All values below are estimates from a machine-learned model of what the named method would give, not calculations or measurements. Some random noise has been added.

Turning to a vacancy of Ge next to Cl on O's site in rutile GeO2 (P42/mnm), the ML-estimated DFT-HSE06 pair binding energy for neutral pair from neutral constituents (positive means attraction) amounts to 5.21 eV.
At the ML-estimated DFT-HSE06 level, the binding energy Eb (positive means attraction) for neutral pair from neutral constituents for the F-Li pair (F_{i}–Li_{i}) in zinc blende Si0.5Ge0.5 (an ordered alloy) is 0.8 eV.
Estimated pairing energy for neutral defects (energy released on pairing) for Br on Se's site next to interstitial N in zinc-blende ZnSe (F-43m) (ML-estimated DFT-HSE06): 1.93 eV.
In the ML-estimated DFT-r2SCAN description of Hf2Au on Si(110) with arsenic at a site normally held by Si at the interface (remark: an idealized interface), the best-site segregation energy is about -1.3 eV.
For reference, the ML-estimated DFT-r2SCAN segregation energy (negative when the best interface site is more stable than a site inside the semiconductor) for an extra aluminum atom between lattice sites at the BaGe (relaxed from COD 2311050)/Si(100) interface (remark: an idealized interface) is about -1.8 eV.
